Cs5NbS4Br2 [Amm2]
functional: ML-r2SCAN+rVV10
static k value: 5.9

Cu<sub>3</sub>Au(111)/Mg<sub>2</sub>SiO<sub>4</sub>(100)
functional: ML-r2SCAN+rVV10
remark: this method failed a lab check
separation work: 0.9 J m-2

BaFe<sub>2</sub>SiC(010) slab [Cmcm]
functional: ML-DFT-r2SCAN
r2SCAN-calculated oxygen adsorption energy ΔE_O: -1.4 eV

BAsO4 [P3121], C on O's site
functional: ML-DFT-HSE06
remark: further charges may be stable
acceptor ionization energy (-1/0): 4.5 eV

Li<sub>4</sub>MoBr<sub>6</sub>F [F-43m]
functional: ML-DFT-HSE06
electronic dielectric constant: 3.1

LaZn<sub>4</sub>Be<sub>2</sub>(130) slab [Cmmm]
functional: ML-DFT-r2SCAN
surface formation energy: 1.3 J m-2

junction between In<sub>0.1875</sub>Al<sub>0.4375</sub>Ga<sub>0.375</sub>N and Al<sub>x</sub>Ga<sub>1−x</sub>N (x = 0.6875), coherently strained to (0001)-oriented GaN
functional: ML-HSE06 + SOC
remark: this method failed a lab check
band offset CBM(Al<sub>0.6875</sub>Ga<sub>0.3125</sub>N) − CBM(In<sub>0.1875</sub>Al<sub>0.4375</sub>Ga<sub>0.375</sub>N): 0.9 eV

a-Ge<sub>26</sub>Sb<sub>5</sub>Te<sub>69</sub>
functional: ML-r2SCAN with HSE06's shift
remark: a learned potential made the glass; this method failed a lab check
estimated band gap energy by the Tauc method: 0.5 eV

a-Ta<sub>0.51</sub>Al<sub>0.34</sub>Zr<sub>0.15</sub>O<sub>2.085</sub>
functional: ML-DFT-r2SCAN
remark: a learned potential made the glass
static dielectric constant: 15

SrCaSb [I4/mmm]
functional: ML-r2SCAN and r2SCAN+rVV10
static k value: 19

Rb<sub>3</sub>Na<sub>2</sub>CuP<sub>2</sub> [Cc]
functional: ML-DFT-HSE06
estimated band gap: 1.4 eV

BaZn<sub>2</sub>Ti<sub>2</sub>O<sub>7</sub> [Cmcm]
functional: ML-DFT-r2SCAN
effective mass of a hole (m*<sub>h</sub>): 2.4 m_e

Zr<sub>2</sub>TiN<sub>2</sub>(010) slab [C2/m]
functional: an ML model of the study of adsorption in HSE06 (starting from r2SCAN+rVV10's structures)
adsorption energy E<sub>ads</sub> of O at the HSE06 level: -2.9 eV

LiPdH<sub>3</sub>(0001) slab [R-3c]
functional: ML-DFT-r2SCAN
surface formation energy: 0.6 J m-2

Ag7C7Se8O21F25 [Cc]
functional: ML-r2SCAN+rVV10
effective mass of a hole (m*<sub>h</sub>): 13 m_e

Y3As [Pnma]
functional: ML-r2SCAN+rVV10
ΔE<sub>f</sub>: -0.8 eV/atom

Cu<sub>3</sub>PbO<sub>6</sub>(131) slab [Cmmm]
functional: ML-DFT-r2SCAN
surface formation energy: 0.8 J m-2

ordered RbCaAs<sub>0.5</sub>P<sub>0.5</sub>(001) slab [P4mm]
functional: ML-r2SCAN+rVV10
surface formation energy: 0.3 J m-2

VCoSi on 4H-SiC(0001)
functional: ML-DFT-r2SCAN
energy per unit interface area: 2.6 J m-2

Fm-3m CoSi2(111) on R-3m Sb2Te3(0001)
functional: ML-r2SCAN+rVV10 with HSE06 band edges
remark: this method failed a lab check
Schottky barrier height for electrons: -0.1 eV

Na<sub>2</sub>SrCl<sub>4</sub> [Cmcm]
functional: ML-r2SCAN+rVV10
conduction-band effective mass: 0.5 m_e

Cd<sub>3</sub>InGaBi<sub>3</sub>Cl<sub>3</sub>O<sub>8</sub> [P2<sub>1</sub>/m]
functional: ML-DFT-HSE06
electronic dielectric constant: 4.6

LiMo<sub>6</sub>I<sub>13</sub>(100) slab [P-1], from the bulk band edges
functional: ML-r2SCAN+U+rVV10
ionisation energy: 6.2 eV

amorphous In46P41Ga13 oxide
functional: ML-r2SCAN+rVV10
remark: a learned potential made the glass
formation energy: -2.2 eV/atom